Estimates, from a fitted model

Columns: ML-estimated thermal conductivity [W m⁻¹ K⁻¹]; ML-estimated Debye temperature Θ_D [K]
Na0.5Ag0.5Cl 1.0, 209
S13O20 3.6, 212
RbAl3S2 4.6, 323
Zn0.98Mg0.02S 12, 341
NaNdSe2 2.4, 239
Lu2Ti2Zn3Se3O19 1.8, 383
Ba2Ni3As5V3Cu2 5.3, 285
Cu3AsSe3.7S0.3 1.9, 251
Cu5Ge2Te7 4.4, 220
Te0.97S0.03 1.5, 150
Nd3Al5O12 (Ia-3d) 9, 638
AsNiMn 7.7, 295
SrLi2GeSe4 1.5, 237
LaCaSnO 8, 265
ScBSe3 3.8, 254
Sn0.42Pb0.58S 0.51, 201
BaCa2Sb2 2.9, 210
K9SbSe6 0.71, 172
ordered Mg2Ge0.75Si0.25 3.9, 496
YGeBiO5 2.0, 371
Ba4GdLa3O10 1.0, 316
AlHIr2O6 6.7, 426
Cs2ZrCr3O12 2.0, 246
Ba3AlSb3 0.8, 182
DySeBrO4 2.1, 257
Nb2MoF16 1.2, 221
AgSbO2 1.3, 208
NbNa7S6 1.2, 287
VBi3S2Cl2O12 1.3, 258
Mn0.97Fe0.0076Sc0.0124Mg0.005CO3 4.4, 526
Mn6Sn7 8, 283
Ba3WP2 1.1, 187